Estimates, from a fitted model

Columns: ML-estimated ionisation potential [eV]; ML-estimated polycrystalline bulk modulus [gigapascals]; ML-estimated Debye temperature [kelvin]; ML-estimated hardness [GPa]
CuMoSe2: 5.3, 73, 212, 2.8
SrCuSCl: 5.3, 54, 282, 1.5
ZrS0.48Se1.52: 6.4, 37, 228, 1.9
Rb2Sr6Eu3Br23: 6.3, 21, 144, 0.8
Ba0.94Ca0.06CuSeF: 4.4, 60, 256, 2.0
PtI: 5.3, 35, 128, 1.0
Mo0.8W0.2S2: 5.7, 54, 302, 6.1
ZrS1.3Se0.7: 6.6, 38, 250, 2.2
SnH6CI3Cl: 5.8, 10, 133, 0.9
ZnSn6S4Se3: 5.2, 37, 207, 1.0
Ti3N4: 4.6, 250, 768, 18
BeIn6Te10: 5.7, 28, 168, 1.8
Tl3BiS3: 5.0, 22, 123, 0.49
Cs3In2I9: 6.2, 10, 102, 0.63
Cd0.2Sn1.8N2: 5.1, 110, 370, 10
Ba2SnAs2: 3.2, 38, 208, 2.4
SmIn3S6: 6.6, 71, 270, 2.6
Cs0.25K0.75Cl: 7.6, 17, 196, 0.13
CH6NGeI3: 5.5, 11, 156, 1.1
Zn0.86Sn1.14N2 (P6_3mc): 5.7, 130, 438, 9
ZrS1.87Se0.13: 6.9, 39, 273, 2.5
DyIn3F12: 10.7, 69, 309, 2.8
Cl3GeK: 7.1, 13, 173, 0.53
Cs2LiPS4 (P-1): 5.2, 17, 169, 1.3